Surrogate-model predictions

Crystal, Method, Remark, Interfacial work of separation [J/m2]
manganese arsenide (10-10) (P6_3/mmc)/TiW(110) (Fd-3m) [bcc (110)] interface, surrogate r²SCAN+rVV10, -, 2.97
zinc diselenide (100) (Pa-3)/barium hydride chloride (001) (P4/nmm) interface, surrogate r²SCAN+rVV10, -, 0.43
Ru2Si(001) (Pnma)/BaMoO3(100) (Pm-3m) interface, surrogate r²SCAN+rVV10, -, 2.25
Pm-3m HoHg(100) on Fm-3m CdF2(110), surrogate r²SCAN+rVV10, this method failed a lab check: work of separation, 3.6
Cmcm YGe3(010) on Pm-3m Ca3PN(110), surrogate r²SCAN+rVV10, this method failed a lab check: work of separation, 1.3
lead fluoride (110) (Fm-3m)/AlGaAs2(001) (P-4m2) [zincblende (100)] interface, surrogate r²SCAN+rVV10, -, 0.47
Ta5N6(0001) (P6_3/mcm)/sodium oxide (111) (Fm-3m) interface, surrogate r²SCAN+rVV10, this method failed a lab check: work of separation, 1.11
SrMg2N2(0001) (P-3m1)/BeO2H2(001) (P2_12_12_1) interface, surrogate r²SCAN+rVV10, -, 0.61
calcium chloride (100) (Pnnm)/barium molybdate (001) (I4_1/a) interface, surrogate r²SCAN+rVV10, -, 0.51
BaPd(010) (Cmcm)/LuNiSb(100) (F-43m) interface, surrogate r²SCAN+rVV10, this method failed a lab check: work of separation, 1.38
palladium(111) (Fm-3m)/calcium(110) (Fm-3m) interface, surrogate r²SCAN+rVV10, -, 3.27
nickel diantimonide (010) (Pnnm)/gadolinium tantalate (010) (P2/c) interface, surrogate r²SCAN+rVV10, this method failed a lab check: work of separation, 0.34
ruthenium(10-11) (P6_3/mmc)/dicobalt silicide (100) (Pnma) interface, surrogate r²SCAN+rVV10, -, 4.96
MnPd(101) (P4/mmm)/copper niobium sulfide (110) (P-43m) interface, surrogate r²SCAN+rVV10, this method failed a lab check: work of separation, 1.55
titanium carbide (100) (Fm-3m)/nickel fluoride (100) (P4_2/mnm) interface, surrogate r²SCAN+rVV10, this method failed a lab check: work of separation, 1.52
lithium(110) on a lanthanum scandate (001) substrate, surrogate r²SCAN+rVV10, this method failed a lab check: a work of adhesion's change between two substrates, 1.14
diplatinum silicide (101) (I4/mmm)/thorium(100) (Fm-3m) interface, surrogate r²SCAN+rVV10, -, 3.7
Be(0001) on Ga2O3(0001) (corundum structure), surrogate r²SCAN+rVV10, this method failed a lab check: a work of adhesion's change between two substrates, 1.61
Fm-3m Cu(111) on P63/mcm Y5Ge3(0001), surrogate r²SCAN+rVV10, -, 2.34
technetium(10-10) (P6_3/mmc)/Mo3Al2C(110) (P4_132) interface, surrogate r²SCAN+rVV10, -, 4.58
Fm-3m Rh(110) on I4/mcm TiSb2(101), surrogate r²SCAN+rVV10, -, 3.84
hafnium dodecaboride (100) (Fm-3m)/zirconium silicon selenide (001) (P4/nmm) interface, surrogate r²SCAN+rVV10, -, 0.97
erbium(0001) (P6_3/mmc)/TiIr3(111) (Pm-3m) interface, surrogate r²SCAN+rVV10, -, 4.36
platinum(110) (Fm-3m)/LiPd(0001) (P-6m2) interface, surrogate r²SCAN+rVV10, -, 3.79
Fm-3m K2PtCl6(100) on P-31m CdAs2O6(10-10), surrogate r²SCAN+rVV10, -, 0.32
YGe(001) (Cmcm)/potassium antimonide (0001) (P6_3/mmc) interface, surrogate r²SCAN+rVV10, this method failed a lab check: work of separation, 0.73
palladium(111) on an yttrium orthosilicate (−111) substrate, surrogate r²SCAN+rVV10, this method failed a lab check: a work of adhesion's change between two substrates, 1.2
PdHg(111) (P4/mmm)/YGe3(010) (Cmcm) interface, surrogate r²SCAN+rVV10, -, 2.97
tungsten(110) (Pm-3n)/dysprosium oxide (110) (Ia-3) interface, surrogate r²SCAN+rVV10, this method failed a lab check: work of separation, 2.53
yttrium monosilicide (001) (Cmcm)/zinc(0001) (P6_3/mmc) interface, surrogate r²SCAN+rVV10, -, 1.69
NbRh3(110) (Pm-3m)/aluminum phosphide (110) (F-43m) interface, surrogate r²SCAN+rVV10, this method failed a lab check: work of separation, 3.59
Ru5Si3(110) (Pbam)/Co2MnSi(110) (Fm-3m) interface, surrogate r²SCAN+rVV10, -, 4.45